Estimates for ideal, clean interfaces

- Sr(111)/BaSO4(100) (baryte structure) interface: estimated r2SCAN+rVV10 (remark: this method failed a lab check: a work of adhesion's change between two substrates) work of separation 1 J/m²
- Ca(001) on TiSi2(010) (C49 structure): estimated r2SCAN+rVV10 (remark: this method has passed no lab check, and failed one on pairs that react) work of separation 2.1 J/m²
- I4/mmm MoSi2(101) on Pm-3n W(110): estimated r2SCAN+rVV10 work of separation 4.8 J/m²
- film of P6_3/mmc Hf(10-10) on P6_3/mmc Zr2InN(10-10): estimated r2SCAN+rVV10 work of separation 3 J/m²